Estimated by a model fitted to DFT

- film of HoTl (100) on HfGe$_2$ (001): ML-predicted r2SCAN+rVV10 work of separation 2.66 J m-2
- film of Ti$_2$N (110) on LaZn (100): ML-predicted r2SCAN+rVV10 work of separation 2.91 J m-2
- film of Sn (100) on NdS (100): ML-predicted r2SCAN+rVV10 work of separation 1.19 J m-2
- film of CdZnTe$_2$ (100) [zincblende (110)] on LuNiSb (110): ML-predicted r2SCAN+rVV10 work of separation 1.68 J m-2
- Pm-3m YB6(111) on P-3m1 ZrSe2(0001): ML-predicted r2SCAN+rVV10 (remark: this method failed a lab check: work of separation) work of separation 0.49 J m-2
- film of CuAu (110) on MgI$_2$ (01-11): ML-predicted r2SCAN+rVV10 (remark: this method failed a lab check: work of separation) work of separation 0.64 J m-2
- film of In (101) on YbSi$_2$ (11-20): ML-predicted r2SCAN+rVV10 work of separation 1.09 J m-2
- C-terminated antiperovskite-type Ti$_3$AlC (111)/Rh (111) interface: ML-predicted r2SCAN+rVV10 (remark: this method has passed no lab check, and failed one on pairs that react) work of separation 5.38 J m-2
- film of Cr (100) on Ti$_2$GaN (0001): ML-predicted r2SCAN+rVV10 work of separation 3.55 J m-2
- film of fcc Co (110) on TiSe$_2$ (0001): ML-predicted r2SCAN+rVV10 work of separation 1.41 J m-2
- F-43m GaP(110) on Pbam Bi2Al4O9(010): ML-predicted r2SCAN+rVV10 work of separation 0.51 J m-2
- Cmc21 WP2(010) on R-3m Sr2NI(10-11): ML-predicted r2SCAN+rVV10 (remark: this method failed a lab check: work of separation) work of separation 0.74 J m-2